Estimates, from a fitted model

Table. ML-estimated energy gap [eV].
Pb0.93Sr0.07Te: 0.41
Na4GeSe4: 2.47
cubic Mg0.15Zn0.85Se [F-43m, No. 216]: 2.84
Mg7S15Si5: 4.11
RbAlTe2: 2.61
Mn0.11TePb0.89: 0.41
BaZrS0.7Te2.3: 0.63
Dy0.79Lu0.21VO4: 3.65
SrYAgTe3: 1.52
PbO0.7Se0.3: 1.09
CsSnPSe4: 1.98
Eu2PbO4: 2.98
Sr0.98Ba0.02Sb4O11: 3.62
K2Fe(SO3)2: 3.19
GaP0.75As0.25: 2.12
CaRu2SeO8: 1.56
Li4.06Cr0.94TeO6: 2.77
Tb10MnCd3Te20Ag2: 0.93
orthorhombic CoFeSO [Pnma, No. 62]: 1.49
Cs4EuSi3Se9: 2.18
GaB3P4: 2.08
Ag1.95Li0.05S: 1.24
CH3F0.05Cl0.95: 7.28
FeICl5.52Br0.48: 1.97